MgPd/Si(111) interface, with interfacial Te by ML-r2SCAN with HSE06 band edges (remark: this method failed a lab check) → electron barrier 0.4 eV
Ba4SeS3 [C2/m], (31-1) surface, from the bulk band edges by ML-HSE06 → ionization energy 4.9 eV
TaCu3Se4 [P-43m, cubic], Se(i), optimal growth conditions for forming the defect by ML-r2SCAN+rVV10 with HSE06 band edges (remark: further charges may be stable) → formation energy with Fermi level in mid gap 2.0 eV
Tb2Sc4Be3C6 [Fmmm], Sc and C on each other's sites, charge: 0 by ML-r2SCAN → energy to exchange two nearby atoms 6.5 eV
Ca4Ge3Si(BO3)8 [P2221] by ML-r2SCAN → hole mass 12 m_e
bilayer NbPt2Se3 by ML-r2SCAN+rVV10 (remark: this method failed a lab check) → work of separation 0.40 J/m²
C10H15Cl2CrO [P-1, triclinic] by ML-r2SCAN → hole mass 21 m_e
amorphous Al2O3–LuPb interface by ML-r2SCAN (remark: a learned potential made the glass; this method failed a lab check) → effective work function 3.4 eV
Ta0.45Ti0.42B0.07Zr0.06Ox glass by ML-r2SCAN+rVV10 (remark: a learned potential made the glass) → Young's modulus 99 GPa
Mo3Si/ZnTe(001) interface by ML-r2SCAN → interface energy 1.7 J/m²
amorphous Al69P25Si6 oxide by ML-r2SCAN+rVV10 (remark: a learned potential made the glass) → formation energy -3.0 eV/atom
Hf0.68Ba0.21La0.11Ox glass by ML-r2SCAN+rVV10 (remark: a learned potential made the glass) → formation energy -3.7 eV/atom
BiMgVO5 [P21/c], Zn on Mg's site by ML-r2SCAN with HSE06 band edges (remark: further charges may be stable) → transition level above valence band (+1/0) 0.7 eV
BaAg2SnS4 [I222] by ML-HSE06 → electronic permittivity 5.6
Cs2CdFeC6N6 [Fm-3m, cubic] by ML-r2SCAN and HSE06 → electronic permittivity 2.7
Al2GaBe4Ag3Si10S10 [C2/m, monoclinic] by ML-r2SCAN+rVV10 → shear modulus 39 GPa
junction between CdSe and InAlP (In content 6.25%), pseudomorphic on InP(001) by ML-HSE06 + spin-orbit coupling (remark: this method failed a lab check) → hole barrier from the first layer into the second -0.2 eV
Pt3KB(111) surface [P4mm, tetragonal] by ML-BEEF-vdW, on RPBE's structures → adsorption energy of O by BEEF-vdW -0.3 eV
GeZr2O6 [Cc, monoclinic] by ML-r2SCANh → static dielectric constant 18
Hf0.46La0.44Zr0.07Ca0.03Ox glass by ML-r2SCAN+rVV10 (remark: a learned potential made the glass) → density 7.5 g/cm³
ordered YSb0.5P0.5 [R-3m, rhombohedral] by ML-r2SCAN+rVV10 → bulk modulus 77 GPa
Ga2InScO6(01-13) surface [P-3m1, trigonal] by ML-r2SCAN → ionization energy 6.8 eV
amorphous As8Te92 by ML-r2SCAN+D3 (remark: a learned potential made the glass) → formation energy 0.1 eV/atom
Zn10CuB4IrS18 [I-4m2, tetragonal] by ML-r2SCAN → electronic permittivity 6.6